Estimates for ideal, clean interfaces

cubic VIr3(100)/monoclinic Ca3WO6(001) stack | estimated r2SCAN+rVV10 (remark: this method failed a lab check: work of separation) | work of separation: 2 J/m²
rhombohedral InF3(10-14)/cubic K2Pt(110) stack | estimated r2SCAN+rVV10 | work of separation: 1.7 J/m²
tetragonal TaRu(101)/cubic Co2MnGa(100) stack | estimated r2SCAN+rVV10 | work of separation: 4.9 J/m²
tetragonal Ni2B(211)/orthorhombic Sn2S3(001) stack | estimated r2SCAN+rVV10 (remark: this method failed a lab check: work of separation) | work of separation: 1.3 J/m²
hexagonal VB2(10-12)/trigonal Sc2C(0001) stack | estimated r2SCAN+rVV10 | work of separation: 3.5 J/m²
cubic V3Si(110)/hexagonal Ta2AlC(0001) stack | estimated r2SCAN+rVV10 | work of separation: 4.9 J/m²
I4/mmm MoSi2(101) on Pm-3m ErMg(111) | estimated r2SCAN+rVV10 | work of separation: 3.2 J/m²
Tl(0001) on a Nb-terminated NbB2(0001) (aluminium diboride type) substrate | estimated r2SCAN+rVV10 (remark: this method has passed no lab check, and failed one on pairs that react) | work of separation: 2.4 J/m²
NiAl(110) on MgGa2O4(001) (spinel structure) | estimated r2SCAN+rVV10 (remark: this method failed a lab check: a work of adhesion's change between two substrates) | work of separation: 0.8 J/m²
cubic LaTe(100)/cubic YbIn(100) stack | estimated r2SCAN+rVV10 | work of separation: 1.2 J/m²
Rh(111) on MoB2(10−14) (rhombohedral MoB2 structure) | estimated r2SCAN+rVV10 (remark: this method has passed no lab check, and failed one on pairs that react) | work of separation: 4.3 J/m²
hexagonal Zr(10-10)/orthorhombic HfSi(110) stack | estimated r2SCAN+rVV10 | work of separation: 3.4 J/m²